Machine-learning estimates, not calculations

Within ML-estimated r2SCAN+rVV10, F-43m ScNiSb(110)/Fm-3m rubidium hydride (110) is found to have a work per unit area to separate the interface into two free surfaces of 1.36 J/m2. Within ML-estimated r2SCAN+rVV10, P6$_{3}$/mmc titanium(0001)/Fm-3m nickel disilicide (111) is found to have a work per unit area to separate the interface into two free surfaces of 4 J/m2. P63/mmc Tl(0001) on I-42m Cu2CdSiTe4(001) was studied in ML-estimated r2SCAN+rVV10 (remark: this method failed a lab check: work of separation), where its work per unit area to separate the interface into two free surfaces equals 0.57 J/m2. Within ML-estimated r2SCAN+rVV10, C2/m tantalum ditelluride (20-1)/Fm-3m zirconium carbide (100) is found to have a work per unit area to separate the interface into two free surfaces of 0.77 J/m2. Within ML-estimated r2SCAN+rVV10, Im-3m molybdenum(110)/P-3m1 SrMg$_{2}$N$_{2}$(0001) (remark: this method failed a lab check: work of separation) is found to have a work per unit area to separate the interface into two free surfaces of 1.93 J/m2. Within ML-estimated r2SCAN+rVV10, Cmcm zirconium digermanide (010)/Pm-3m Ca$_{3}$SnO(110) (remark: this method failed a lab check: work of separation) is found to have a work per unit area to separate the interface into two free surfaces of 1.36 J/m2. Within ML-estimated r2SCAN+rVV10, Pm-3m trinickel silicide (111)/Fm-3m aluminum(111) is found to have a work per unit area to separate the interface into two free surfaces of 3.47 J/m2. Within ML-estimated r2SCAN+rVV10, Fd-3m LaRu2(111) on P63/mmc Zr2N2S(0001) (remark: this method failed a lab check: work of separation) is found to have a work per unit area to separate the interface into two free surfaces of 1.96 J/m2. Within ML-estimated r2SCAN+rVV10, P6$_{3}$/mmc titanium(10-10)/P-3m1 Ni$_{2}$In$_{3}$(10-10) is found to have a work per unit area to separate the interface into two free surfaces of 3.68 J/m2. Within ML-estimated r2SCAN+rVV10, Cmcm CsCuO(100)/R-3m ScAlCO(01-12) is found to have a work per unit area to separate the interface into two free surfaces of 1.09 J/m2. Pm-3m LaMg(100)/P-4m2 AlGaAs$_{2}$(100) [zincblende (110)] was studied in ML-estimated r2SCAN+rVV10 (remark: this method failed a lab check: work of separation), where its work per unit area to separate the interface into two free surfaces equals 2.01 J/m2. Within ML-estimated r2SCAN+rVV10, Cmc21 BaZnF4(110) on R-3m RbSmO2(10-14) is found to have a work per unit area to separate the interface into two free surfaces of 0.93 J/m2. Within ML-estimated r2SCAN+rVV10, the titanium aluminide (101)–polar orthorhombic hafnia-structured zirconia(110) interface (remark: this method failed a lab check: a work of adhesion's change between two substrates) is found to have a reversible work per unit area to separate the interface into two free surfaces of 2.02 J/m2. Within ML-estimated r2SCAN+rVV10, I4/mmm VNi$_{3}$(001)/Im-3m lithium(111) is found to have a work per unit area to separate the interface into two free surfaces of 2.48 J/m2. P42/mnm IrO2(100) on Fd-3m Pd13Te3(111) was studied in ML-estimated r2SCAN+rVV10, where its work per unit area to separate the interface into two free surfaces equals 2.07 J/m2. Cmcm scandium monogermanide (111)/Pnma molybdenum trioxide (100) was studied in ML-estimated r2SCAN+rVV10 (remark: this method failed a lab check: work of separation), where its work per unit area to separate the interface into two free surfaces equals 1.7 J/m2. P-3m1 platinum ditelluride (0001)/Pm-3n tungsten(100) was studied in ML-estimated r2SCAN+rVV10, where its work per unit area to separate the interface into two free surfaces equals 2.53 J/m2. Within ML-estimated r2SCAN+rVV10, Pm-3m Cu$_{3}$Au(100)/P4$_{2}$/nmc zirconia(001) (remark: this method failed a lab check: work of separation) is found to have a work per unit area to separate the interface into two free surfaces of 1.23 J/m2. Within ML-estimated r2SCAN+rVV10, Im-3m niobium(110)/Cc copper germanium selenide (010) (remark: this method failed a lab check: work of separation) is found to have a work per unit area to separate the interface into two free surfaces of 2.96 J/m2. P3$_{1}$21 beryllium fluoride (10-10)/Cmc2$_{1}$ aluminum tetraoxycarbide (110) was studied in ML-estimated r2SCAN+rVV10, where its work per unit area to separate the interface into two free surfaces equals 1.72 J/m2. Pnma iridium monosilicide (101)/Pm-3m cesium lead fluoride (100) was studied in ML-estimated r2SCAN+rVV10 (remark: this method failed a lab check: work of separation), where its work per unit area to separate the interface into two free surfaces equals 0.9 J/m2. Fm-3m BaF2(110) on Pnma ThSe2(101) was studied in ML-estimated r2SCAN+rVV10, where its work per unit area to separate the interface into two free surfaces equals 0.77 J/m2. R-3m B13C2(0001) on Pnma LaRhO3(110) was studied in ML-estimated r2SCAN+rVV10 (remark: this method failed a lab check: work of separation), where its work per unit area to separate the interface into two free surfaces equals 4.39 J/m2. Pm-3m YbIn(111) on P4/mmm TaRu(101) was studied in ML-estimated r2SCAN+rVV10, where its work per unit area to separate the interface into two free surfaces equals 2.96 J/m2. Within ML-estimated r2SCAN+rVV10, P6$_{3}$/mmc beryllium(10-10)/C2/m HgCdO$_{2}$(100) (remark: this method failed a lab check: work of separation) is found to have a work per unit area to separate the interface into two free surfaces of 2.79 J/m2. Fm-3m copper(111)/P2/c scandium tantalate (110) was studied in ML-estimated r2SCAN+rVV10 (remark: this method failed a lab check: work of separation), where its work per unit area to separate the interface into two free surfaces equals 0.79 J/m2. P6$_{3}$/mmc hafnium(10-11)/P4/mbm V$_{3}$B$_{2}$(201) was studied in ML-estimated r2SCAN+rVV10, where its work per unit area to separate the interface into two free surfaces equals 4.58 J/m2. the rhodium(001)–dimolybdenum carbide (111) interface was studied in ML-estimated r2SCAN+rVV10 (remark: this method has passed no lab check, and failed one on pairs that react), where its reversible work per unit area to separate the interface into two free surfaces equals 4.53 J/m2. Within ML-estimated r2SCAN+rVV10, P6$_{3}$/mmc zinc(0001)/P6$_{3}$/mmc potassium antimonide (0001) (remark: this method failed a lab check: work of separation) is found to have a work per unit area to separate the interface into two free surfaces of 0.6 J/m2. Pmmn Cu$_{3}$Sn(100)/P-3m1 titanium ditelluride (0001) was studied in ML-estimated r2SCAN+rVV10, where its work per unit area to separate the interface into two free surfaces equals 0.79 J/m2. Within ML-estimated r2SCAN+rVV10, C2/c CaGa$_{4}$O$_{7}$(20-1)/Pnma germanium monosulfide (100) is found to have a work per unit area to separate the interface into two free surfaces of 1.1 J/m2. Within ML-estimated r2SCAN+rVV10, Pm-3m KTaO3(110) on Pnma Sr3SiO(100) is found to have a work per unit area to separate the interface into two free surfaces of 1.13 J/m2.